Estimated by a model fitted to DFT

HfN(100)/HfS₂(0001) junction by estimated r2SCAN+rVV10 (remark: this method failed a lab check: work of separation) => work of separation (WoS) 1.65 J/m²
ScRh₃(111)/LiRhO₂(0001) junction by estimated r2SCAN+rVV10 (remark: this method failed a lab check: work of separation) => work of separation (WoS) 1.22 J/m²
Mg₂Sn(111)/SbI₃(0001) junction by estimated r2SCAN+rVV10 => work of separation (WoS) 0.38 J/m²
BeAl₂O₄(101)/NaMgF₃(010) junction by estimated r2SCAN+rVV10 => work of separation (WoS) 1.94 J/m²
TaSi₂(10-10)/Ag₂SO₄(011) junction by estimated r2SCAN+rVV10 (remark: this method failed a lab check: work of separation) => work of separation (WoS) 2.02 J/m²
I4/mmm La2BiO2(101) on I4/mmm WSi2(101) by estimated r2SCAN+rVV10 => work of separation (WoS) 1.42 J/m²
I-43m Pd16S7(110) on Fm-3m ThGe(100) by estimated r2SCAN+rVV10 => work of separation (WoS) 2.77 J/m²
Pt(111) bonded to TiC(001) by estimated r2SCAN+rVV10 (remark: this method has passed no lab check, and failed one on pairs that react) => interfacial cleavage energy 3.23 J/m²
PaIr₃(111)/Pt₂Ge(11-21) junction by estimated r2SCAN+rVV10 => work of separation (WoS) 3.6 J/m²
In(101)/Mo₂GaC(10-12) junction by estimated r2SCAN+rVV10 => work of separation (WoS) 2.06 J/m²
MgCu₂(100)/AlF₃(10-14) junction by estimated r2SCAN+rVV10 (remark: this method failed a lab check: work of separation) => work of separation (WoS) 0.82 J/m²
Pd(001) bonded to Mo₂C(101) by estimated r2SCAN+rVV10 (remark: this method has passed no lab check, and failed one on pairs that react) => interfacial cleavage energy 4.04 J/m²
P63/mmc Re(10-10) on P4/mmm MnPt(001) by estimated r2SCAN+rVV10 => work of separation (WoS) 4.61 J/m²
Co(0001) bonded to LiF(110) by estimated r2SCAN+rVV10 (remark: this method failed a lab check: a work of adhesion's change between two substrates) => interfacial cleavage energy 0.59 J/m²
NbRh₃(100)/SrTa₂O₆(100) junction by estimated r2SCAN+rVV10 (remark: this method failed a lab check: work of separation) => work of separation (WoS) 1.51 J/m²
Zr₅Te₄(110)/InF₃(10-14) junction by estimated r2SCAN+rVV10 (remark: this method failed a lab check: work of separation) => work of separation (WoS) 1.35 J/m²
t-HfO₂(100)/ScAlO₃(001) junction by estimated r2SCAN+rVV10 => work of separation (WoS) 2.36 J/m²
CaCrO₄(100)/Y₂Si₂O₇(110) junction by estimated r2SCAN+rVV10 => work of separation (WoS) 0.77 J/m²
Ni(001) bonded to Mg-ended MgB₂(0001) by estimated r2SCAN+rVV10 (remark: this method has passed no lab check, and failed one on pairs that react) => interfacial cleavage energy 3.54 J/m²
K₃AuO(110)/t-HfO₂(100) junction by estimated r2SCAN+rVV10 => work of separation (WoS) 1.4 J/m²
Pm-3m VTc(110) on R-3m CdCN2(11-20) by estimated r2SCAN+rVV10 (remark: this method failed a lab check: work of separation) => work of separation (WoS) 2.04 J/m²
WC(10-10)/PdSe₂(001) junction by estimated r2SCAN+rVV10 (remark: this method failed a lab check: work of separation) => work of separation (WoS) 1.02 J/m²
Sn(100)/MgBr₂(0001) junction by estimated r2SCAN+rVV10 (remark: this method failed a lab check: work of separation) => work of separation (WoS) 0.25 J/m²
Al(001) on HfO2(111) (baddeleyite structure) by estimated r2SCAN+rVV10 (remark: this method failed a lab check: a work of adhesion's change between two substrates) => interfacial cleavage energy 1 J/m²